Machine-learning estimates, not calculations

Calculations on P63/mmc Ru(10-11) on I41/amd ThSiO4(100) with ML-estimated r2SCAN+rVV10 (remark: this method failed a lab check: work of separation) yield a work of separation of 1.33 J/m².

Calculations on β-Ta2N(10-10) deposited on orthorhombic PbO(100) with ML-estimated r2SCAN+rVV10 (remark: this method failed a lab check: work of separation) yield a work of separation of 1.67 J/m².

Calculations on cubic GaAs(111)B deposited on cubic CdF2(111) with ML-estimated r2SCAN+rVV10 yield a work of separation of 0.72 J/m².

Calculations on P6/mmm NbB2(10-11) on P42/nmc ZrO2(100) with ML-estimated r2SCAN+rVV10 (remark: this method failed a lab check: work of separation) yield a work of separation of 1.52 J/m².

With ML-estimated r2SCAN+rVV10, we obtain for fcc Rh(111) deposited on hexagonal HfB2(10-11) a work of separation of 4.76 J/m².

With ML-estimated r2SCAN+rVV10, we obtain for orthorhombic NiGe(101) deposited on hexagonal NbAu2(10-11) a work of separation of 2.88 J/m².

Calculations on L12 ThRh3(110) deposited on skutterudite IrAs3(110) with ML-estimated r2SCAN+rVV10 (remark: this method failed a lab check: work of separation) yield a work of separation of 3.8 J/m².

With ML-estimated r2SCAN+rVV10, we obtain for body-centered tetragonal In(101) deposited on tetragonal AgAlS2(103) (remark: this method failed a lab check: work of separation) a work of separation of 0.7 J/m².

With ML-estimated r2SCAN+rVV10, we obtain for monoclinic MoO2(010) deposited on hexagonal WC(10-10) a work of separation of 1.45 J/m².

Calculations on AlB2-type ThNi2(10-11) deposited on monoclinic Nb6C5(110) with ML-estimated r2SCAN+rVV10 yield a work of separation of 3.47 J/m².

Calculations on Fm-3m Au(111) on R-3m Ca2PI(0001) with ML-estimated r2SCAN+rVV10 (remark: this method failed a lab check: work of separation) yield a work of separation of 0.34 J/m².

With ML-estimated r2SCAN+rVV10, we obtain for R-3m Y2C(0001) on Pbcn Mo2C(010) a work of separation of 3.14 J/m².

With ML-estimated r2SCAN+rVV10, we obtain for Fm-3m Pt(100) on Pm-3m BaSnO3(110) (remark: this method failed a lab check: work of separation) a work of separation of 1.87 J/m².

Calculations on Al(111) on YAlO3(010) (orthorhombic perovskite structure) with ML-estimated r2SCAN+rVV10 (remark: this method failed a lab check: a work of adhesion's change between two substrates) yield a work of separation of 1.98 J/m².

Calculations on C49 ZrSi2(001) deposited on fcc Cu(110) with ML-estimated r2SCAN+rVV10 yield a work of separation of 3 J/m².

With ML-estimated r2SCAN+rVV10, we obtain for Pnma MoGe2(001) on R-3m KYS2(0001) (remark: this method failed a lab check: work of separation) a work of separation of 0.47 J/m².